Values estimated by a neural network for materials that may not exist (not simulated directly)

Sr5PbBr12 in No. 15 was studied in ML-r²SCAN with spin–orbit coupling, where its VB spin splitting equals 0.0 meV.
Cs5BiHfO3 in No. 36 was studied in ML-r²SCAN with spin–orbit coupling, where its VB spin splitting equals 5.5 meV.